Calculated results with some random noise added

| formula | symmetry | system | method | transition level ε(0/−) measured from the VBM [eV] |
|---|---|---|---|---|
| diamond cubic silicon | #227 | complex of sodium at an interstitial site and platinum on a lattice site | approximate DFT-HSE06 | 0.95 |